Machine-learning estimates, not calculations

Compound & Space group & Case & Theory & Migration barrier [eV] \\
\hline
Sc$_{2}$O$_{3}$ (scandium oxide) & Ia-3 & vacancy-mediated sulfur diffusion on the oxygen sublattice, bixbyite, net charge 0 & ML-predicted r²SCAN & 3.05 \\
SiGe & F-43m & C migration by the interstitial mechanism, ordered zinc-blende, charge -1 & surrogate HSE & 0.81 \\